Approximate values from a learned model for real and hypothetical materials (not calculations):

With ML-r2SCAN, we obtain for a-Ge17Si9Sn22Te52 (remark: a learned potential made the glass) a low-frequency dielectric constant of 32.
Calculations on Ba2Ta8O11 in P4mm with ML-PBEsol yield a ΔH_f of -2.4 eV/atom.
Calculations on amorphous Al14Se86 with ML-r²SCAN+rVV10 (remark: a learned potential made the glass) yield a formation energy of -0.2 eV/atom.
Calculations on K2SrMgBi2 in P-4m2 with ML-r²SCAN+rVV10 yield a predicted band gap E_g of 0.8 eV.
With ML-r2SCAN, we obtain for a-Ge22Se48Si30 (remark: a learned potential made the glass) a low-frequency dielectric constant of 11.
With ML-r²SCAN+rVV10, we obtain for LaScO3 (010) covered by Cu (111) (remark: this method failed a lab check) a separation work of 1.2 J m⁻².
With an ML model of a learned potential, we obtain for a-As45Sb10Se45 a density (d) of 4.5 g cm⁻³.
Calculations on vacancy-mediated N self-diffusion in Ti7WN8 in Fm-3m (path: the easiest) with ML-r²SCAN on a learned potential's paths yield an E_m of 3.3 eV.
With ML-r²SCAN+rVV10 with HSE06 band edges, we obtain for MgTiO3 (0001) covered by Au (001) a Schottky barrier Φ_n of 3.1 eV.
Calculations on ZnAlPS in R3m with ML-r²SCAN, averaged at 300 K, over all directions yield a direction-averaged hole mass of 0.6 m_e.
With ML-r2SCAN, we obtain for a-N37Te63 (remark: a learned potential made the glass) a low-frequency dielectric constant of 29.
Calculations on Nb2B2N in P-6m2 with ML-PBEsol yield a modulus of elasticity in shear of 218 GPa.